{"compound": "Ba4Sb2O", "space_group": "R3m, No. 160", "method": "ML-DFT-r2SCAN", "electron effective mass m* [mₑ]": 0.46}
{"compound": "SrEuGe2N4", "space_group": "P2, No. 3", "system": "migration of the N vacancy, ion charge: -3, path: the easiest", "method": "ML-r2SCAN on a learned potential's paths", "migration energy [eV]": 1.18}
{"compound": "K5Rb2BeAgCl10", "space_group": "P21/m", "method": "ML-r2SCAN+rVV10", "electron effective mass m* [mₑ]": 0.55}
{"compound": "CaTiSi2Se6", "space_group": "Pnma, No. 62", "method": "ML-GW (G0W0 from r2SCAN)", "estimated band gap [eV]": 1.41}
{"compound": "amorphous 45.2ZrO2·41.8SiO2·13Al2O3", "method": "ML-r2SCAN+rVV10", "remark": "a learned potential made the glass", "formation energy [eV per atom]": -3.27}
{"compound": "Cu2MgSnTe3S", "space_group": "Cm, No. 8", "system": "neutral Mg monovacancy, magnesium-rich environment", "method": "ML-r2SCAN+rVV10", "formation enthalpy [eV]": 2.79}
{"compound": "intermetallic ZrCoRuAu", "space_group": "F-43m, No. 216", "method": "ML-DFT-r2SCAN", "plasma frequency [eV]": 3.48}
{"compound": "orthorhombic GeSe(100) covered by fcc Co(100)", "method": "ML-r2SCAN+rVV10 with HSE06 band edges", "remark": "this method failed a lab check", "Schottky barrier Φ_n [eV]": 0.42}
{"compound": "amorphous Ga8Ge8Sb30S54", "method": "ML-r2SCAN+D3", "remark": "a learned potential made the glass", "estimated electronic band gap ignoring tail states [eV]": 1.65}
{"compound": "K7NaZn7NiAs8", "space_group": "P-6m2, No. 187", "method": "ML-HSE06, on the structure from r2SCAN", "optical dielectric constant ε_∞ calculated with HSE06": 7.48}
{"compound": "Ga3YO6", "space_group": "R-3", "system": "O vacancy, in the growth that favours it most", "method": "ML-r2SCAN with HSE06 band edges", "remark": "further charges may be stable", "E_form (E_F at midgap) [eV]": 0.03}
{"compound": "Sr0.5Pb0.5TiO3/Ba0.5Sr0.5Zr0.25Hf0.75O3 on CaHfO3(001)", "method": "an ML model of a dielectric-dependent hybrid + spin-orbit coupling", "remark": "this method failed a lab check", "conduction-band edge of the second layer above that of the first layer [eV]": 1.83}
{"compound": "molybdenum cobalt sulfide MoCo2S12", "space_group": "Pbcn, No. 60", "system": "H interstitial defect", "method": "ML-DFT-HSE06", "remark": "further charges may be stable", "(+/0) CTL above the VBM [eV]": 0.47}
{"compound": "Cu5ZnPd5O14(CO4)", "space_group": "P1, No. 1", "method": "ML-r2SCAN+U", "formation energy from the elements [eV per atom]": -0.72}
{"compound": "largely disordered TcZr in contact with a-HfSiO4", "method": "ML-DFT-r2SCAN", "remark": "a learned potential made the glass; this method failed a lab check", "effective metal work function [eV]": 3.95}
{"compound": "BeAl2GeO6", "space_group": "P21/c, No. 14", "method": "ML-DFT-r2SCAN", "average LTC at 300 K excluding isotope scattering, from r2SCAN Boltzmann transport calculations [W/mK]": 18.9}